Approximate values from a learned model for materials that may not exist

Calculations on Ti3Cu4/6H-SiC(000-1) with ML-r2SCAN yield an interfacial energy γ of 1.0 J/m^2.

With ML-r2SCAN, we obtain for Ni2In3/GaSb(110) an interfacial energy γ of 0.8 J/m^2.

Calculations on TiRh3 on β-Ga2O3(100) with ML-r2SCAN yield an interfacial energy γ of 0.4 J/m^2.

With ML-r2SCAN, we obtain for TiFe2Ga/6H-SiC(0001) an interfacial energy γ of 1.8 J/m^2.

Calculations on YB12/AlAs(001) with ML-r2SCAN yield an interfacial energy γ of 1.7 J/m^2.

Calculations on TiAl3/GaSb(100) with ML-r2SCAN yield an interfacial energy γ of 1.1 J/m^2.

With ML-r2SCAN, we obtain for Nb3Au2/InAlP2(001) an interfacial energy γ of 0.1 J/m^2.

With ML-r2SCAN, we obtain for V2Ga5/InP(100) an interfacial energy γ of 0.9 J/m^2.

Calculations on PtZn/SiGe(110) with ML-r2SCAN yield an interfacial energy γ of 0.3 J/m^2.

With ML-r2SCAN, we obtain for WIr3 on Si(111), with segregated Bi an interfacial energy γ of 0.5 J/m^2.

With ML-r2SCAN, we obtain for ScGa3 on ZnS(110) an interfacial energy γ of -0.1 J/m^2.

With ML-r2SCAN, we obtain for Zn/ZnSe(110) an interfacial energy γ of 0.7 J/m^2.

Calculations on Ni2Ge on InGaAs2(001) with ML-r2SCAN yield an interfacial energy γ of 1.1 J/m^2.

Calculations on ErZn12 on β-Ga2O3(010) with ML-r2SCAN yield an interfacial energy γ of 0.6 J/m^2.

With ML-r2SCAN, we obtain for Mg3La on Si(110), with segregated Se an interfacial energy γ of -0.5 J/m^2.

With ML-r2SCAN, we obtain for Ti4P3/diamond(110) an interfacial energy γ of 3.7 J/m^2.

With ML-r2SCAN, we obtain for NbN/GaSb(110) an interfacial energy γ of 0.7 J/m^2.

Calculations on CuAl2/ZnS(001) with ML-r2SCAN yield an interfacial energy γ of 0.5 J/m^2.

With ML-r2SCAN, we obtain for PdCoO2 on Si(111) an interfacial energy γ of -5.1 J/m^2.

With ML-r2SCAN, we obtain for Pt2Ga3 on ZnO(0001) an interfacial energy γ of 1.0 J/m^2.

Calculations on NbGe2 on AlN(000-1) with ML-r2SCAN yield an interfacial energy γ of 2.5 J/m^2.

Calculations on Zr5Si3/H-terminated diamond(100) with ML-r2SCAN yield an interfacial energy γ of 2.1 J/m^2.

With ML-r2SCAN, we obtain for CoAl/Si(110) an interfacial energy γ of 0.9 J/m^2.

With ML-r2SCAN, we obtain for TiNi2Ga on ZnSe(001) an interfacial energy γ of 0.5 J/m^2.

Calculations on VGe2/Si(110), with interfacial Bi with ML-r2SCAN yield an interfacial energy γ of 1.2 J/m^2.

Calculations on Cu2As/AlGaN2(10-10) with ML-r2SCAN yield an interfacial energy γ of 1.6 J/m^2.

With ML-r2SCAN, we obtain for CoGa3/Si(111), with interfacial Ti an interfacial energy γ of 0.4 J/m^2.

Calculations on Ta5Si3/In2AsP(001) with ML-r2SCAN yield an interfacial energy γ of 1.0 J/m^2.

Calculations on ScIn3 on 6H-SiC(000-1) with ML-r2SCAN yield an interfacial energy γ of 1.3 J/m^2.

With ML-r2SCAN, we obtain for Ba/AlGaN2(10-10) an interfacial energy γ of 0.6 J/m^2.

With ML-r2SCAN, we obtain for NbZn3/c-BN(110) an interfacial energy γ of 3.7 J/m^2.

Calculations on Sc3Si5 on Ge(001) with ML-r2SCAN yield an interfacial energy γ of 0.4 J/m^2.